# Values estimated by a neural network for known or invented materials (not simulated directly)

formula  space group  system  theory  remark  result
Sr3(PO4)2  R-3m  Cl on O's site  ML-r2SCAN with HSE06 band edges  further charges may be stable  (+/0) level relative to the valence band maximum 4.91 eV
W7Sn4S14I8  P3m1, trigonal  -  ML-hybrid DFT (HSE06)  -  estimated band gap 1.47 eV
ZnSnP2  P-4m2  (110) surface, from the bulk band edges  ML-DFT (r2SCAN)  -  E_vac − E_VBM 5.29 eV
NbTi2Te6  C2/m, monoclinic  (201) surface  ML-r2SCAN+rVV10  -  surface energy 0.22 J/m²
cubic CaS(100) covered by face-centered cubic Al(110)  -  -  ML-r2SCAN+rVV10 with HSE06 band edges  this method failed a lab check  n-type Schottky barrier 0.77 eV
Sc3Na3TeSe8  R-3m, rhombohedral  -  ML-r2SCAN+rVV10  -  mh* 0.74 m0
GaZn2Pt2Ti  Pmc21, orthorhombic  -  ML-DFT (r2SCAN)  -  ΔEf -0.65 eV/atom
RhNi9Ti2  P4/mmm, tetragonal  Ni–Rh exchange defect, charge: 0  ML-DFT (r2SCAN)  -  total energy change on exchanging the positions of two nearby atoms -0.34 eV
NaBTeSO8  P-31m, trigonal  -  ML-DFT (r2SCAN)  -  static dielectric constant κ 7.3
MoNb4Ba7O20  P3m1, trigonal  -  ML-r2SCAN+rVV10  -  estimated band gap 3.03 eV
cubic ZrN(100) grown on α-SrTa2O6(001), fit 4  -  -  ML-r2SCAN+rVV10  this method failed a lab check  W_sep 1.39 J/m²
Zn15Ni3Sn20Au2  Pnma  -  ML-DFT (PBEsol)  -  bulk modulus K 72 GPa
PdMgTi4  C2/m, monoclinic  Pd–Mg exchange defect, charge: 0  ML-DFT (r2SCAN)  -  total energy change on exchanging the positions of two nearby atoms 0.66 eV
Er5Rb2Cs3O10  P3m1, trigonal  -  ML-r2SCANh  without LO-TO splitting  top zone-centre optical mode 607 1/cm
stack of two ZrTeO monolayers  -  -  ML-r2SCAN+rVV10  this method failed a lab check  work of separation W_sep 0.309 J/m²
CuMnTiSe4  Cmmm  -  ML-hybrid DFT (HSE06)  -  estimated band gap 0.00 eV
melt-quenched amorphous Al23Ge10Te67 (at.%)  -  -  ML-r2SCAN with HSE06's shift  a learned potential made the glass; this method failed a lab check  estimated Tauc gap energy ET 0.82 eV
Na2SeO3  P21/c  interstitial Se, in the growth that favours it most  ML-r2SCAN with HSE06 band edges  further charges may be stable  defect formation energy E^f for a mid-gap Fermi level 4.05 eV
hexagonal CdS(11-20)/cubic RuSi(100) heterojunction  -  -  ML-r2SCAN+rVV10 with HSE06 band edges  -  VBO (CdS relative to RuSi) -1.30 eV
Ga2Mo  Fddd, orthorhombic  (001) surface  ML-DFT (r2SCAN)  -  work function 4.30 eV
melt-quenched amorphous Ge18As9Se73 (at.%)  -  -  ML-r2SCAN+rVV10  a learned potential made the glass  elastic modulus 13.2 GPa
Os12Ir5B17  P3m1  -  ML-DFT (r2SCAN)  -  resistivity ρ at 300 K 18.5 uOhm cm
NbTiSi4  Pm, monoclinic  -  ML-DFT (r2SCAN)  -  rigidity modulus 124 GPa
Zr2LiN3  Cmcm, orthorhombic  -  ML-DFT (r2SCAN)  -  rigidity modulus 63 GPa